Values estimated by a neural network for materials that may not exist (not simulated directly)

ML-r²SCAN predicts that the (310) surface of AlIn2Ag3Hg3Se9 in C2221 has an IP of 5.7 eV.
ML-r2SCAN+U and HSE06 gives MgFeVMo3O14 in P1 a static dielectric constant of 10.
ML-r²SCAN predicts that Nb3Ag2Au2 in I4/mmm has a predicted energy band gap of 0.0 eV.
ML-r2SCAN+rVV10 predicts that SbAs2S4 in P1 has a bulk modulus B of 17 GPa.
ML-r2SCAN+rVV10 with HSE06 band edges predicts that an AlInP2 (001) [zincblende (100)]/Sr2ZnN2 (001) heterostructure, lattice match 2 has a valence band lineup (AlInP2 measured from Sr2ZnN2) of -0.3 eV.
ML-r²SCAN predicts that a-W23B61Ta12Mo4 (remark: a learned potential made the glass) has a formation energy of -0.1 eV per atom.
ML-r²SCAN predicts that OsPt3Si4 in Pm has a formation enthalpy of -0.7 eV per atom.
ML-r2SCAN and PBEsol+U predicts that PtGa2S4 in I-4 has a static dielectric constant of 11.
ML-HSE06 + SOC gives the GaAs/Hg0.1875Cd0.5Mg0.3125S heterojunction, pseudomorphic on GaAs(001) (remark: this method failed a lab check) a conduction band lineup (Hg0.1875Cd0.5Mg0.3125S measured from GaAs) of -0.5 eV.
ML-r²SCAN predicts that amorphous 34.2Nb2O5-40.3MgO-20.1SiO2-5.4TiO2 (mol%) (remark: a learned potential made the glass) has a static dielectric constant ε0 of 16.
ML-PBEsol + SOC predicts that Sc5Ag4In in P4/mmm has a resistivity ρ at 300 K of 31 micro-ohm cm.
ML-r²SCAN predicts that Sc3Ir2Si4 in Pnma has a resistivity ρ at 300 K of 95 micro-ohm cm.
ML-HSE predicts that MgInAs2SI9 in P-1 has an ε_inf of 5.5.
ML-r²SCAN predicts that ScZrZn6 in P-6m2 has a predicted energy band gap of 0.0 eV.
an ML model of the study of adsorption in HSE06+D4 (starting from r2SCAN's structures) gives a (100)-oriented surface of CoAsP in P213 a HSE06-D4 adsorption energy of OH of -0.1 eV.
ML-HSE predicts that YInS3 in P21/m has an ε_inf of 5.1.
ML-r2SCAN+rVV10 with HSE06 band edges gives an Y(In) center in Cu2InAlTe4 in I-42m (remark: further charges may be stable) an E(-/0) - E_VBM of 1.3 eV.
ML-r²SCAN predicts that Fe5Ge5S6O4 in P21/m has a predicted energy band gap of 0.1 eV.
ML-r2SCAN+rVV10 predicts that C14H6Cl2CuN2O8 in P-1 has a hole mass of 14 mₑ.
ML-r2SCAN+rVV10 gives NaBiSe2 in I41/amd a shear modulus G of 26 GPa.
ML-r2SCAN+rVV10 predicts that LiTmHfSe4 in P4122 has an αV/3 at 300 K of 11 10⁻⁶/K.
ML-r2SCAN+rVV10 with HSE06 band edges gives a SrMg2As2 (0001)/SnTe (111) heterostructure a valence band lineup (SrMg2As2 measured from SnTe) of -0.7 eV.
ML-DD-RSH-CAM gives H vacancy in C24H34CoN2O10 in P-1 (remark: further charges may be stable) an E(0/+) - E_VBM of 1.8 eV.
ML-r2SCAN with HSE06 band edges gives an As(Sn) center in Tb3CuSnS7 in P63 (Δμ at the growth limit of lowest defect ΔHf) (remark: further charges may be stable) a ΔHf (EF = E_VBM + Eg/2) of 0.9 eV.